Surrogate-model predictions

With ML-estimated r2SCAN+rVV10, we obtain for monoclinic scandium niobate (110) on orthorhombic barium zinc fluoride (010) an ideal work of separation (W_sep) of 0.7 J/m2. With ML-estimated r2SCAN+rVV10, we obtain for hexagonal zirconium(0001) on titanium disilicide (010) (Fddd) an ideal work of separation (W_sep) of 3.5 J/m2.